{"compound": "Mg2Ag5Si", "space_group": "Pbam, no. 55", "method": "ML-r2SCAN meta-GGA", "K_0 [GPa]": 90}
{"compound": "Cr3Ir(NO2)4(NO3)16", "space_group": "P1, no. 1", "method": "ML-r2SCAN meta-GGA", "K_0 [GPa]": 13.3}
{"compound": "AgSi6Au11O24", "space_group": "C2/m", "method": "ML-DD-r2SCANH with spin-orbit coupling", "predicted VBM–CBM gap [eV]": 1.53}
{"compound": "a-Mg37Ba5.6Nb4.2O53.2", "method": "ML-r2SCAN+rVV10", "remark": "a learned potential made the glass", "density [g/cm³]": 3.72}
{"compound": "Pb3Y4F18", "space_group": "I-43m, no. 217", "system": "point defect V_Y", "method": "ML-HSE06 hybrid DFT", "remark": "further charges may be stable", "(+1/0) charge transition level above the VBM [eV]": 1.02}
{"compound": "Pb0.5Sr0.5SnO3–PbHfO3 heterointerface grown on SrTiO3(001)", "method": "an ML model of a dielectric-dependent hybrid + SOC", "remark": "this method failed a lab check", "conduction band offset (PbHfO3 relative to Sr0.5Pb0.5SnO3) [eV]": -0.07}
{"compound": "Ag0.5K0.5NbO3–PbSnO3 heterointerface grown on BaSnO3(001)", "method": "an ML model of a dielectric-dependent hybrid + SOC", "remark": "this method failed a lab check", "valence band offset (K0.5Ag0.5NbO3 relative to PbSnO3) [eV]": -0.04}
{"compound": "Ta2Mn3Si", "space_group": "P6_3/mmc, no. 194", "method": "ML-r2SCAN meta-GGA", "plasma energy ħω_p [eV]": 2.40}